* Nb2C(01−11)/Sn(100) interface: ML-r2SCAN+rVV10 (remark: this method failed a lab check) work of separation 2.36 J/m^2
* HfSi(111)/Cr(110) interface: ML-r2SCAN+rVV10 (remark: this method failed a lab check) work of separation 3.71 J/m^2
* SnO2(100)/Rh(111) interface: ML-r2SCAN+rVV10 (remark: this method failed a lab check) work of separation 1.75 J/m^2
* graphite-structured C(0001)/Sn(100) interface: ML-r2SCAN+rVV10 (remark: this method failed a lab check) work of separation 0.38 J/m^2
* VB(111)/Ir(001) interface: ML-r2SCAN+rVV10 (remark: this method failed a lab check) work of separation 5.75 J/m^2
* CaTiO3(001)/Nb(110) interface: ML-r2SCAN+rVV10 (remark: this method failed a lab check) work of separation 2.16 J/m^2
* Al(111) on Mo-ended SrMoO3(001) (cubic perovskite structure): ML-r2SCAN+rVV10 (remark: this method failed a lab check) work of separation 1.88 J/m^2
* LiF(110)/K(110) interface: ML-r2SCAN+rVV10 (remark: this method failed a lab check) work of separation 0.22 J/m^2
* CuAu(101) on TiSi(110) (FeB structure): ML-r2SCAN+rVV10 (remark: this method failed a lab check) work of separation 2.55 J/m^2
* InTaO4(−111)/Sn(100) interface: ML-r2SCAN+rVV10 (remark: this method failed a lab check) work of separation 0.64 J/m^2
* Ta-terminated Ta2AlC(0001)/Sb(0001) interface: ML-r2SCAN+rVV10 (remark: this method failed a lab check) work of separation 2.11 J/m^2
* V-terminated V2AlC(0001)/K(110) interface: ML-r2SCAN+rVV10 (remark: this method failed a lab check) work of separation 1.15 J/m^2
* Fe(110) on InTaO4(−111) (wolframite structure): ML-r2SCAN+rVV10 (remark: this method failed a lab check) work of separation 1.89 J/m^2
* NbN(001)/Ba(110) interface: ML-r2SCAN+rVV10 (remark: this method failed a lab check) work of separation 1.15 J/m^2
* B-terminated ZrB2(0001)/In(101) interface: ML-r2SCAN+rVV10 (remark: this method failed a lab check) work of separation 2.57 J/m^2
* Ir(111) on YF3(010) (β-YF3 structure): ML-r2SCAN+rVV10 (remark: this method failed a lab check) work of separation 0.44 J/m^2
* OsO2(101)/Pb(111) interface: ML-r2SCAN+rVV10 (remark: this method failed a lab check) work of separation 1.17 J/m^2
* YF3(010)/NiAl(110) interface: ML-r2SCAN+rVV10 (remark: this method failed a lab check) work of separation 0.35 J/m^2
* OsO2(110)/Re(0001) interface: ML-r2SCAN+rVV10 (remark: this method failed a lab check) work of separation 3.07 J/m^2
* TaSi2(10−11)/Pd(001) interface: ML-r2SCAN+rVV10 (remark: this method failed a lab check) work of separation 4.53 J/m^2
* Ti-terminated Ti2AlN(0001)/Au(001) interface: ML-r2SCAN+rVV10 (remark: this method failed a lab check) work of separation 4.58 J/m^2
* Re(0001) on B-ended Ta2B(001) (CuAl2 structure): ML-r2SCAN+rVV10 (remark: this method failed a lab check) work of separation 5.44 J/m^2
* In(101) on LiCl(001) (rock salt structure): ML-r2SCAN+rVV10 (remark: this method failed a lab check) work of separation 0.25 J/m^2
* B-terminated TiB2(0001)/Pt(001) interface: ML-r2SCAN+rVV10 (remark: this method failed a lab check) work of separation 4.88 J/m^2